{"compound": "Sr4Mg7Zn2Ni3Au", "space_group": "I-4m2", "method": "ML-r2SCAN", "estimated bandgap energy [eV]": 0.00}
{"compound": "Y-Pd-Cu compound Y3PdCu2", "space_group": "P4/mmm", "method": "ML-r2SCAN", "estimated bandgap energy [eV]": 0.00}
{"compound": "glassy Si17.4Nb13.7O68.9", "method": "ML-r2SCAN+rVV10", "remark": "a learned potential made the glass", "dens. [g/cc]": 3.08}
{"compound": "BiInO3 (bismuth indium oxide)", "space_group": "Pcca", "method": "ML-r2SCAN", "modulus of rigidity (G) [GPa]": 35.7}
{"compound": "amorphous Li79Si21", "method": "ML-r2SCAN", "remark": "a learned potential made the glass; the modulus is about 15% above a fully relaxed glass's", "Young's modulus [GPa]": 38.9}
{"compound": "Fm-3m YN(100) on Fm-3m BaF2(111), fit 2", "method": "ML-r2SCAN+rVV10", "remark": "this method failed a lab check", "ideal work of separation (W_sep) [J/m^2]": 0.67}
{"compound": "Ga-Fe-Al compound Ga2Fe3Al4", "space_group": "P-3m1", "method": "ML-r2SCAN, quasi-harmonic to first order", "direction-averaged linear expansion coefficient αL(300 K) computed with the r2SCAN functional [ppm/°C]": 14.7}
{"compound": "NaSc7HfTiN10(112) slab", "space_group": "Pmmm", "method": "ML-RPBE", "RPBE adsorption energy of CO [eV]": -1.21}